Learned estimates of DFT results for possibly hypothetical materials (not calculations):

Crystal	Space group	Functional	Bulk modulus K [GPa]
Ag4Au3Ge	P212121	ML-r2SCAN meta-GGA	111
V$_{6}$CdFe	Amm2	ML-r2SCAN meta-GGA	128
LaAuSn3	I4mm	ML-r2SCAN meta-GGA	67
HfTi$_{2}$Ru	P4/mmm	ML-r2SCAN+rVV10	148